Machine-learning estimates, not calculations

crystal, symmetry, system, theory, remark, result
bromellite (BeO), -, pair made of a tantalum substitutional on beryllium and interstitial vanadium, estimated HSE06, shallow levels aren't counted, ε(6+/5+) − Ev 1.33 eV
HfZrO4, Pc, "nearest-neighbour pair of C at a site normally held by Zr and F at a site normally held by O, an ordered alloy", ML-HSE06, shallow levels aren't counted, transition level above valence band (-1/-3) 4.69 eV